A fitted model's guesses (not first-principles results):

| Crystal | Space group | Theory | Remark | Result |
|---|---|---|---|---|
| CaLuAuS3 | Cmcm | ML-GW (G₀W₀@r2SCAN) | - | estimated bandgap 2.74 eV |
| orthorhombic Hf3AlN(001)/cubic CdF2(111) interface, fit 2 | - | ML-r2SCAN+rVV10 | this method failed a lab check | work of interfacial separation 2.42 J/m^2 |
| Y0.78Hf0.17La0.05O1.585 glass | - | ML-r2SCAN with HSE06's shift | a learned potential made the glass; this method failed a lab check | estimated optical band gap (Tauc) 5.34 eV |
| tetragonal Ge2O7Sr3 | I4/mmm, tetragonal | ML-HSE06 hybrid DFT | - | estimated bandgap 3.46 eV |
| orthorhombic Cl8Na5Ti | Cmmm, orthorhombic | ML-r2SCAN+U+rVV10 | - | mh 16.9 m₀ |
| ErAu/GaAs(001) stack | - | ML-r2SCAN with HSE06 band edges | this method failed a lab check; 4f levels left out | n-SBH 0.25 eV |
| K2Ba5F12 | R-3m | ML-HSE06 hybrid DFT | - | estimated bandgap 7.70 eV |
| hexagonal AgAsCa | P-62m, hexagonal | ML-r2SCAN meta-GGA | without LO-TO splitting | highest-frequency Γ mode without LO–TO splitting 220 1/cm |
| orthorhombic B2La2O12SnY2 | P212121, orthorhombic | ML-HSE06 hybrid DFT | - | optical dielectric constant 3.63 |
| Al56As7S37 glass | - | ML-r2SCAN+rVV10 | a learned potential made the glass | ΔEf -0.70 eV atom⁻¹ |
| cubic In2O3(110)/tetragonal SnO2(100) interface, fit 3 | - | ML-r2SCAN+rVV10 | this method failed a lab check | work of interfacial separation 1.39 J/m^2 |
| orthorhombic Bi16HgSi16Zn7 | Fmmm, orthorhombic | ML-DFT (PBEsol) | - | intrinsic resistivity at 300 K 59 μΩ·cm |